Estimates, from a fitted model

For each compound: ML-estimated volume per atom [Å^3]; ML-estimated formation energy [eV/atom]; ML-estimated thermal conductivity [W/mK]
BeH$_{3}$Na: 9.83 -0.21 5.4
C$_{5}$Cl$_{2}$F$_{5}$K$_{2}$OS: 16.91 -1.26 1.0
PdH$_{8}$C$_{10}$I$_{2}$Cl$_{2}$O$_{2}$ [P$\bar{1}$, #2]: 14.94 -0.18 1.8
Cs$_{0.16}$K$_{1.84}$LiH$_{6}$N$_{3}$: 11.73 -0.40 1.6
HfAg$_{1.9}$Cu$_{0.1}$S$_{3}$: 20.3 -0.93 0.39
F$_{6}$GaLiSr: 13.20 -3.46 2.6
AsF$_{6}$PSe$_{6}$: 21.7 -1.21 0.8
B$_{4}$H$_{6}$MgO$_{18}$Ti$_{2}$Zn$_{4}$: 9.49 -2.18 2.0